# Properties predicted by machine learning for materials that may not exist (not calculations)

CaSnGe (Cmcm, No. 63)
functional: ML-r2SCAN+rVV10
unscreened plasma energy of the conduction electrons: 5.36 eV

Lu₂NiSn₆ (Cmmm, No. 65)
functional: ML-r2SCAN
unscreened plasma energy of the conduction electrons: 4.80 eV